ML-r2SCAN predicts that Ni-Mo-Al glass (32 at.% Mo and 31 at.% Al, balance Ni) (remark: a learned potential made the glass) has a formation energy of -0.13 eV per atom.

ML-r2SCAN predicts that Fe-B-Si glass (8 at.% B and 5 at.% Si, balance Fe) (remark: a learned potential made the glass) has a formation energy of 0.06 eV per atom.

ML-r2SCAN+rVV10 predicts that amorphous titanium lanthanum oxide (Ti0.81La0.19O1.905) (remark: a learned potential made the glass) has a formation energy of -3.44 eV per atom.

ML-r2SCAN+rVV10 gives copper glass (density 3.464 g/cm³) (remark: a learned potential made the glass) a formation energy of 0.29 eV per atom.

ML-r2SCAN+rVV10 gives amorphous germanium tungsten gallium oxide (Ge0.86W0.09Ga0.05O2.065) (remark: a learned potential made the glass) a formation energy of -1.76 eV per atom.

ML-r2SCAN+rVV10 predicts that amorphous Y70Al18Nb12 oxide (remark: a learned potential made the glass) has a formation energy of -3.63 eV per atom.

ML-r2SCAN+rVV10 predicts that amorphous SiLaBON (31.2 at.% Si, 5 at.% La, 2.3 at.% B, 37.5 at.% O and 24 at.% N) (remark: a learned potential made the glass) has a formation energy of -2.24 eV per atom.

ML-r2SCAN+rVV10 gives amorphous Se-Te-Ta (21 at.% Te and 10 at.% Ta, balance Se) (remark: a learned potential made the glass) a formation energy of -0.13 eV per atom.